Estimates, from a fitted model

Table. ML-estimated band gap energy [electronvolts].
Li3B6ClO10, 7.47
CsLa₂SbS₂O₁₀, 4.52
Ru₀.₆Ir₀.₄Se₂, 0.74
NiTlS₃, 1.04
Hg₃Au₂(SBr₄)₂ (C2/m, no. 12), 2.50
Ga0.14Al0.86P, 2.47
DyS2, 1.98
Sc2Si3N6, 3.99
FeRuS₄, 1.02
Ag₂Zn(SiSe₃)₂, 2.42
K₂SnW₃Se₆S₃, 1.23
HgBi₄S₈, 1.11
RbNb₃(BiO₃)₄, 3.02
RbMg₄Ga₅As₄Se₁₈, 2.04
RbGdSiTe₄ (P2₁2₁2₁, no. 19), 1.60
Na0.01Fe0.99O, 1.55
Li13As4N10Cl3, 3.95
RbMnI₃, 3.39
Na₀.₄K₀.₆Ag₂PS₄, 2.89
Pd₀.₉O₀.₁S, 0.76
Sr₂CaCu₂(BiSe₄)₂, 0.99
CsF₀.₀₃Cl₀.₉₇, 8.15
BP₀.₉As₀.₁ (F-43m, no. 216), 2.10
Li₃AlS₃, 4.50